| Formula | Space group | System | Functional | Remark | Result |
|---|---|---|---|---|---|
| C11H16ClNO2 | P-1 | - | ML-r²SCAN+rVV10 | - | effective mass (holes) 9.7 mₑ |
| Mn2GeSi3 | Pmmn | - | ML-DFT-r2SCAN | - | average linear thermal expansivity at T = 300 K 10.1 ×10⁻⁶ K⁻¹ |
| SrV(AsO<sub>4</sub>)F<sub>2</sub> | #14 | - | ML-r²SCAN+U | - | incompressibility 73 GPa |
| LiCaAsO<sub>4</sub>(10-10) surface | #159 | from the bulk band edges | ML-DFT-r2SCAN | - | E<sub>vac</sub> − E<sub>VBM</sub> 6.36 eV |
| Ti<sub>2</sub>GeTc<sub>3</sub> | #59 | - | ML-DFT-r2SCAN | without LO-TO splitting | highest Γ-point phonon frequency 306 cm-1 |
| Ge<sub>0.25</sub>Si<sub>0.75</sub>/Si heterojunction on a (001) Si<sub>0.5625</sub>Ge<sub>0.4375</sub> substrate | - | - | ML-HSE06 with spin–orbit coupling | this method failed a lab check | conduction band offset (Si relative to Si<sub>0.75</sub>Ge<sub>0.25</sub>) -0.21 eV |
| LaNbAl | #62 | neutral niobium monovacancy, Nb-rich | ML-DFT-r2SCAN | - | E<sub>form</sub> 1.42 eV |
| amorphous As32S56Se12 | - | - | ML-DFT-HSE06 | a learned potential made the glass | estimated energy gap excluding band tails 2.59 eV |
| LaPtIn<sub>2</sub>(021) surface | #63 | - | ML-DFT-r2SCAN | - | work function 3.23 eV |
| ordered Ca<sub>0.5</sub>Sr<sub>1.5</sub>Ir | #12 | - | ML-r²SCAN+rVV10 | - | modulus of rigidity 12.5 GPa |
| SrTiTeO<sub>6</sub> | #163 | - | ML-DFT-r2SCAN | without LO-TO splitting | highest Γ-point phonon frequency 715 cm-1 |
| Co(0001)/B-type pentoxide-structured Ta<sub>2</sub>O<sub>5</sub>(100) | - | - | ML-r²SCAN+rVV10 with HSE06 band edges | - | n-type Schottky barrier height 0.98 eV |
| Ni<sub>2</sub>Te<sub>3</sub> | #148 | - | ML-DFT-r2SCAN | - | estimated bandgap 0.00 eV |
| Mg2MnCeO6 | R3 | - | ML-r²SCAN+U | - | effective mass of electrons 11.5 mₑ |
| Cd<sub>2</sub>Sb<sub>2</sub>O<sub>7</sub> | #12 | - | ML-r²SCANh | - | heat of formation -1.43 eV per atom |
| W15O37N3 | C2/m | neutral O vacancy, O-rich | ML-DFT-r2SCAN | - | E<sub>form</sub> 4.69 eV |
| YVO3 | Imma | - | ML-r²SCAN+U | - | effective mass of electrons 3.3 mₑ |
| C2/c SrGa<sub>4</sub>O<sub>7</sub>(100)/Pnnm FeSe<sub>2</sub>(101) interface | - | - | ML-r²SCAN+rVV10 | this method failed a lab check | work of separation (WoS) 1.11 J/m^2 |
| Zr<sub>2</sub>Pd/GaN(000-1) Schottky contact | - | - | ML-r²SCAN with HSE06 band edges | this method failed a lab check | n-type Schottky barrier height 0.42 eV |
| ordered Rb<sub>3</sub>Al<sub>0.5</sub>Ga<sub>0.5</sub>As<sub>2</sub> | #15 | - | ML-DFT-r2SCAN | - | incompressibility 17.7 GPa |
| largely disordered Zr<sub>3</sub>Ni/amorphous ZrO<sub>2</sub> interface | - | - | ML-DFT-r2SCAN | a learned potential made the glass | unrelaxed interfacial separation energy per unit area 4.34 J/m^2 |
| MnFeCl<sub>4</sub> | #166 | - | ML-r²SCAN+U | without LO-TO splitting | highest Γ-point phonon frequency 281 cm-1 |
| Ni(111)/Ti-terminated Mn5Si3-structured Ti<sub>5</sub>Si<sub>3</sub>(0001) | - | - | ML-r²SCAN+rVV10 | this method failed a lab check | interfacial cleavage energy 4.17 J/m^2 |
| AlGeTe<sub>3</sub> | #162 | - | ML-DFT-r2SCAN | without LO-TO splitting | highest Γ-point phonon frequency 313 cm-1 |
| NaZrSiP3 | Cm | - | ML-r²SCAN+rVV10 | - | estimated bandgap 0.00 eV |
| Ca<sub>26</sub>Ni<sub>27</sub>Bi<sub>26</sub>Sb | #216 | - | ML-DFT-r2SCAN | - | incompressibility 61 GPa |
| Si0.96875Ge0.03125/In0.25Al0.75P on Si0.875Ge0.125(110) | - | - | ML-HSE06 with spin–orbit coupling | this method failed a lab check | valence band offset (Si<sub>0.96875</sub>Ge<sub>0.03125</sub> relative to In<sub>0.25</sub>Al<sub>0.75</sub>P) 0.47 eV |
| Hf<sub>19.6</sub>La<sub>17.4</sub>O<sub>58.6</sub>N<sub>4.4</sub> glass | - | - | ML-r²SCAN+rVV10 | a learned potential made the glass | elastic modulus (E) 106 GPa |
| LaMnAlS<sub>3</sub> | #143 | at 300 K | ML-r²SCAN+rVV10 | - | lattice thermal conductivity without isotope scattering 1.84 W/(m K) |
| Al3Sc(111) on Ti-ended Ti3AlC2(0001) (312 MAX structure) | - | - | ML-r²SCAN+rVV10 | this method failed a lab check | interfacial cleavage energy 3.61 J/m^2 |
| hafnium lanthanum oxide glass (Hf<sub>0.55</sub>La<sub>0.45</sub>O<sub>1.775</sub>) | - | - | ML-DFT-r2SCAN | a learned potential made the glass | static relative permittivity 22.0 |
| La<sub>6</sub>SiGe<sub>2</sub> | #225 | - | ML-r²SCAN+rVV10 | - | estimated bandgap 0.00 eV |